Estimates from a network trained on simulations for possibly hypothetical materials (not simulated directly):

tetragonal Pd2BaSi2 (space group I4/mmm) / ML-r²SCAN / intraband plasma frequency: 5.04 eV
Fm-3m CaO(100) on R-3m KLaTe2(10-14) / ML-r²SCAN+rVV10 (remark: this method failed a lab check) / ideal work of separation (W_sep): 0.56 J/m²
Hf3Te2(001)/HgCdTe2(100) [zincblende (110)] / ML-r²SCAN+rVV10 with HSE06 band edges (remark: this method failed a lab check) / φBn: -0.25 eV
triclinic CuInLuYTe5 (space group P-1), at 300 K / ML-r²SCAN+rVV10 / lattice thermal conductivity κ_pure of isotopically pure material: 1.26 W m-1 K-1
monoclinic BeSiHg4Se7 (space group Cm) / ML-r²SCAN+rVV10 / electron effective mass: 0.097 m0
orthorhombic RuSr2S5 (space group Pnma), strontium vacancy hopping, ion charge: 2, path: the easiest / ML-HSE06 on a learned potential's paths / migration barrier: 0.91 eV
rhombohedral ZnRh2Ba (space group R3m) / ML-GGA-PBEsol / resistivity ρ at 300 K: 44.0 μΩ cm
tetragonal Nb13BaN (space group P4/mmm) / ML-r²SCAN / estimated E_gap: 0.00 eV
PbTi0.75Hf0.25O3/Ag0.5K0.5NbO3 heterostructure (substrate: NaNbO3(001)) / an ML model of a dielectric-dependent hybrid+SOC (remark: this method failed a lab check) / VBM of the first layer relative to the second layer: 0.59 eV
Mg5TeSe4 (space group I4/mmm) / ML-r²SCAN / high-frequency dielectric constant ε∞ (r2SCAN): 6.12
orthorhombic TaScO4 (space group Pnc2), zirconium atom occupying a scandium lattice site / ML-r²SCAN with HSE06 band edges (remark: further charges may be stable) / (1+/0) defect level above the top of the valence band: 4.79 eV
orthorhombic SbGa2Te3 (space group Immm), (001) slab / ML-RPBE / γ_surf: 0.06 J/m²
tantalum hafnium aluminum oxide glass (Hf/(Ta+Hf+Al) = 0.32, Al/(Ta+Hf+Al) = 0.17) / ML-r²SCAN+rVV10 (remark: a learned potential made the glass) / formation energy relative to the pure elements: -3.26 eV/atom
orthorhombic Bi2S3 (space group Pnma), nitrogen atom occupying a bismuth lattice site / an ML model of the study of a defect (r²SCAN+rVV10, against HSE06's band edges) (remark: further charges may be stable) / defect formation energy (DFE) with EF at the center of the band gap, under defect-favoring growth conditions: 2.73 eV
rhombohedral Zn2Fe3SbP6O24 (space group R3) / ML-r²SCAN+U / hole effective mass: 3.8 m0
orthorhombic BiTl3C2O7 (space group Amm2) / ML-HSE (remark: without LO-TO splitting) / highest phonon wavenumber at q = 0 (without LO–TO splitting): 1479 cm^-1